Throughout this document, values are a machine-learned model's estimates of what the named functional would produce, not calculations or measurements. Some random noise has been added.

Question: For Cu on the Ge sublattice and a single Br atom replacing Ge side by side in Ge (remark: all defects neutral), what is the pairwise binding energy in surrogate HSE06? Answer: about 2.10 eV.
Evaluating the total binding energy for a vacant site bordered by one Te and one Mg in substitutional positions in Si (remark: all defects neutral) with surrogate HSE06 gives about 5.4 eV.
The short answer is that the surrogate HSE06 cluster binding energy (isolated neutral vacancy and dopants minus the neutral cluster) for a vacancy decorated with one Be and three Mg on adjacent substitutional sites in Si is 5.6 eV.
Applied to a defect pair in SiGe, ordered as zinc blende (the real alloy is random) with substitutional Pd on the Si site next to substitutional Ta on the Si site, surrogate HSE06 gives the binding energy (separated minus paired, all defects neutral) as 1.9 eV.
We consider Na at a site normally held by Si and Ag occupying one Ge site side by side in SiGe, for which the surrogate HSE06 neutral-state binding energy is 1.7 eV.
Within surrogate HSE06, the incremental interstitial binding energy for an interstitial Pt atom attached to a complex of one vacancy and one As on adjoining lattice sites in Si (remark: all defects neutral) comes to 4.7 eV.
In surrogate HSE06, the binding energy (separated minus paired, all defects neutral) associated with Li on the Ge sublattice and O on the Ge sublattice in adjacent positions in the SiGe lattice is about 2.5 eV.
Entry for the defect in Si (Fd-3m) made by adding an interstitial Hf atom to a vacancy decorated with one In on adjacent substitutional sites (remark: all defects neutral): surrogate HSE06 binding energy of the added interstitial = about 2.80 eV.
The value we adopt for the surrogate HSE06 overall binding energy of the dopant-decorated vacancy PSb3V in germanium (remark: all defects neutral) is about 5.9 eV.
